Estimated by a model fitted to DFT

* HfO₂ (hafnium oxide) (Pca2₁), Be–F defect pair (BeHf–FO): estimated HSE06 (remark: shallow levels aren't counted) (2+/+) CTL below the CBM 5.37 eV
* SiC (P63mc), Lu migration by the interstitial mechanism, 4H, charge +3: surrogate r2SCAN migration barrier 2.34 eV
* m-ZrO₂, Fe–Ga defect pair (FeZr–GaO): ML-estimated HSE06 (remark: shallow levels aren't counted) (2-/3-) CTL above the VBM 3.98 eV
* zinc-blende ZnSe, Hf–H defect pair (Hf_Zn–Hᵢ): estimated HSE06 pair binding energy (neutral defects, positive = bound) 1.96 eV
* wurtzite GaN (P6₃mc), P–Sr defect pair (PN–SrGa): surrogate HSE06 (remark: shallow levels aren't counted) (0/-) CTL above the VBM 1.19 eV
* alpha-Al2O3 (R-3c), Nb on Al's site next to Sn on Al's site: ML-HSE06 pair binding energy ((Nb_Al-Sn_Al)[0] formed from Nb_Al[0] + Sn_Al[0], positive = bound) 0.89 eV
* quartz (SiO₂) (P3₂21), P–Li defect pair (P_Si–Liᵢ): ML-predicted HSE06 pair binding energy ((P_Si-Liᵢ)[2+] formed from P_Si[+] + Liᵢ[+], positive = bound) -1.33 eV
* TiC (Fm-3m), Be migration by the vacancy mechanism, rock-salt, on C's site, paired with a vacancy of C: estimated r2SCAN migration barrier 4.15 eV
* diamond cubic Si (Fd-3m), Se on Si's site next to interstitial vanadium (V, which isn't a vacancy): estimated HSE06 pair binding energy (neutral defects, positive = bound) 1.23 eV